Q: What does ML-r2SCAN give for CuV2Rh3 (P4/mmm)?
A: The predicted bandgap energy is 0.00 eV.

Task: estimate the ML-HSE06 with spin–orbit coupling result for Si<sub>0.1875</sub>Ge<sub>0.6875</sub>Sn<sub>0.125</sub>/In<sub>0.6875</sub>Al<sub>0.125</sub>Ga<sub>0.1875</sub>As, strained to InP (001) (remark: this method failed a lab check).
Answer: conduction band lineup (In<sub>0.6875</sub>Al<sub>0.125</sub>Ga<sub>0.1875</sub>As measured from Si<sub>0.1875</sub>Ge<sub>0.6875</sub>Sn<sub>0.125</sub>) -0.21 eV